Within ML-r²SCAN+rVV10, the (110) surface of CsDyW2O8 in C2/c (remark: 4f levels left out) is found to have an ionization potential of 6.6 eV.